Values estimated by a neural network for known or invented materials:

ordered Rb1.5Li1.5CoO3 in No. 18 / ML-r²SCAN / bulk modulus B_0: 48.3 GPa
Sr5Al4 (40-1) in No. 12 / ML-RPBE / RPBE adsorption energy of N: -1.32 eV
Sc7In7P4S31 in No. 98, V_{S}, at the allowed chemical potentials that minimize its formation energy / ML-r2SCAN+rVV10 with HSE06 band edges (remark: further charges may be stable) / formation energy with the Fermi level at midgap: 0.96 eV
Co3Mo in P-6m2 / ML-r²SCAN / average linear thermal expansivity at T = 300 K: 11.9 ppm/°C
PtSn on GaAs(100) / ML-r2SCAN with HSE06 band edges (remark: this method failed a lab check) / E_c − E_F at the interface: 0.73 eV
LaNi5Pb in P63/mmc / ML-r²SCAN / shear elastic modulus: 43.6 GPa
amorphous Si47Ba37B16 oxynitride with 25% N / ML-r2SCAN+rVV10 (remark: a learned potential made the glass) / formation energy per atom: -2.59 eV per atom
RaGa2GeS6 in No. 1, V_{S} / ML-DD-RSH-CAM (remark: further charges may be stable) / (+1/0) CTL above the VBM: 1.63 eV